A fitted model's guesses for known or invented materials (not first-principles results).

LaFeSi2O7 (P21/c, no. 14) by ML-r2SCAN+U and HSE06 -> lattice contribution to the static dielectric constant 8.7